# Output of a DFT surrogate for materials that may not exist (not first-principles results)

We ran ML-DFT-r2SCAN on Cs₃Ac(AsO₄)₂ (0001) in #164 and found that its surface energy is 0.27 J m⁻².

We ran ML-DFT-r2SCAN on Ag₈In (001) in #139 and found that its surface energy is 0.95 J m⁻².

When the (001) surface of RuNb35N18 in Cm is calculated with ML-DFT-r2SCAN, the surface energy is 2.84 J m⁻².

When Mg₅SbSe₃ (001) in #7 is calculated with ML-DFT-r2SCAN, the surface energy is 0.41 J m⁻².

We ran ML-DFT-r2SCAN on CaYPt₄Sn₂ (0001) in #187 and found that its surface energy is 1.04 J m⁻².

We ran ML-DFT-r2SCAN on BaMgCdTe₃ (101) in #63 and found that its surface energy is 0.31 J m⁻².

When Zr₃Sn₂N₂ (101̄7) in #166 is calculated with ML-DFT-PBEsol, the surface energy is 1.07 J m⁻².

When the (001) surface of MgGa2SiAs4 in I-42m is calculated with ML-r2SCAN+rVV10, the surface energy is 0.97 J m⁻².

When LaYZn₂In₂ (0001) in #164 is calculated with ML-DFT-r2SCAN, the surface energy is 1.10 J m⁻².

When the (213) surface of SrScSb in I4/mmm is calculated with ML-DFT-r2SCAN, the surface energy is 0.76 J m⁻².

When LaCo₂Si (110) in #63 is calculated with ML-DFT-r2SCAN, the surface energy is 1.40 J m⁻².

We ran ML-DFT-r2SCAN on Ca₃Mg₁₆Ag₈ (001) in #64 and found that its surface energy is 0.85 J m⁻².

We ran ML-DFT-r2SCAN on Y₁₅InB₁₈C (011̄2) in #164 and found that its surface energy is 1.43 J m⁻².

We ran ML-DFT-r2SCAN on TiNbAl₃Cu₂Si (101̄3) in #156 and found that its surface energy is 1.77 J m⁻².

We ran ML-DFT-r2SCAN on MgTa₁₀ZnP₂ (101) in #123 and found that its surface energy is 2.19 J m⁻².

We ran ML-r2SCAN+rVV10 on Ca₃Te₄ (100) in #12 and found that its surface energy is 0.45 J m⁻².